amorphous N81Y19 oxide by ML-r²SCAN+rVV10 (remark: a learned potential made the glass) => energy of formation -1.60 eV per atom
amorphous Ta18.3Ti8.1Bi4.7O68.9 by ML-r²SCAN+rVV10 (remark: a learned potential made the glass) => energy of formation -2.91 eV per atom
amorphous Ta12.5Si10.8Al5.6Ga3.9O67.2 by ML-r²SCAN+rVV10 (remark: a learned potential made the glass) => energy of formation -2.90 eV per atom
amorphous Zr36B41Nb23 by ML-r²SCAN (remark: a learned potential made the glass) => energy of formation -0.33 eV per atom
amorphous Hf58Ge28Au14 oxide by ML-r²SCAN+rVV10 (remark: a learned potential made the glass) => energy of formation -2.86 eV per atom
amorphous Ge20Si13.3O66.7 by ML-r²SCAN+rVV10 (remark: a learned potential made the glass) => energy of formation -2.22 eV per atom
amorphous Ta17.3Al13.4Si2O67.3 by ML-r²SCAN+rVV10 (remark: a learned potential made the glass) => energy of formation -3.07 eV per atom
amorphous titanium-iron-silicon-boron (69 at.% Ti, 4 at.% Fe, 18 at.% Si and 9 at.% B) by ML-r²SCAN (remark: a learned potential made the glass) => energy of formation -0.32 eV per atom
amorphous hafnium-tellurium-selenium (14 at.% Hf, 57 at.% Te and 29 at.% Se) by ML-r²SCAN+rVV10 (remark: a learned potential made the glass) => energy of formation -0.30 eV per atom
amorphous Si70N24B6 at 2.788 g/cm³ by ML-r²SCAN+rVV10 (remark: a learned potential made the glass) => energy of formation -0.19 eV per atom
amorphous Sn53In25Ga22 oxide by ML-r²SCAN+rVV10 (remark: a learned potential made the glass) => energy of formation -1.80 eV per atom
amorphous B12.5Hf11.4Zr6.2Ta4.5O65.3 by ML-r²SCAN+rVV10 (remark: a learned potential made the glass) => energy of formation -3.20 eV per atom
amorphous Ti24.4Hf7.4Mg3.5O59.5N5.2 by ML-r²SCAN+rVV10 (remark: a learned potential made the glass) => energy of formation -3.23 eV per atom
amorphous La37Zr33Hf22B8 oxide by ML-r²SCAN+rVV10 (remark: a learned potential made the glass) => energy of formation -3.67 eV per atom
amorphous Hf66Si17Zr13Ni4 oxide by ML-r²SCAN+rVV10 (remark: a learned potential made the glass) => energy of formation -3.54 eV per atom
amorphous tungsten-silicon-boron-oxygen (12 at.% W, 16 at.% Si, 64 at.% B and 8 at.% O, density 2.290 g/cm³) by ML-r²SCAN+rVV10 (remark: a learned potential made the glass) => energy of formation -0.08 eV per atom